Machine-learning estimates, not calculations

{"compound": "Im-3m Na(100) on I4mm Pb2ZrTiO6(110) [perovskite (100)]", "method": "ML-predicted r2SCAN+rVV10", "remark": "this method failed a lab check: work of separation", "work of separation per unit area [J/m2]": 1.26}
{"compound": "Cu3Au (100)/RbH (100) interface", "method": "ML-predicted r2SCAN+rVV10", "remark": "this method failed a lab check: work of separation", "work of separation per unit area [J/m2]": 0.98}
{"compound": "Ag2BaS2 (0001)/monoclinic BiVO4 (010) interface", "method": "ML-predicted r2SCAN+rVV10", "work of separation per unit area [J/m2]": 0.63}
{"compound": "CoSi (110)/Fe3Al2Si4 (010) interface", "method": "ML-predicted r2SCAN+rVV10", "work of separation per unit area [J/m2]": 3.01}
{"compound": "Co2B (110)/Ta3AlC2 (0001) interface", "method": "ML-predicted r2SCAN+rVV10", "work of separation per unit area [J/m2]": 5.37}
{"compound": "SnSe (010) (Cmcm)/MgCl2 (0001) interface", "method": "ML-predicted r2SCAN+rVV10", "work of separation per unit area [J/m2]": 0.24}
{"compound": "ScTe (10-10)/GaAs (111)B interface", "method": "ML-predicted r2SCAN+rVV10", "remark": "this method failed a lab check: work of separation", "work of separation per unit area [J/m2]": 0.78}
{"compound": "Fm-3m RbF(100) on Immm RbO(001)", "method": "ML-predicted r2SCAN+rVV10", "work of separation per unit area [J/m2]": 0.24}
{"compound": "Ca2Ge (001)/KH (100) interface", "method": "ML-predicted r2SCAN+rVV10", "work of separation per unit area [J/m2]": 0.57}
{"compound": "TaSi2 (10-10)/SiO2 (001) (P41212) interface", "method": "ML-predicted r2SCAN+rVV10", "remark": "this method failed a lab check: work of separation", "work of separation per unit area [J/m2]": 2.36}
{"compound": "Ir2P (110)/FePt (101) interface", "method": "ML-predicted r2SCAN+rVV10", "work of separation per unit area [J/m2]": 3.36}
{"compound": "K(110) on ZrO2(−111) (baddeleyite structure)", "method": "ML-predicted r2SCAN+rVV10", "remark": "this method failed a lab check: a work of adhesion's change between two substrates", "interface separation energy [J/m2]": 0.56}